{"formula": "CrFeRh4Ga2 (001)", "sg": "#123", "xc": "ML-RPBE", "RPBE ΔE_ads(*Cl) [eV]": -1.21}
{"formula": "CuIn2 (331)", "sg": "#227", "xc": "ML-r²SCAN+rVV10", "WF [eV]": 4.18}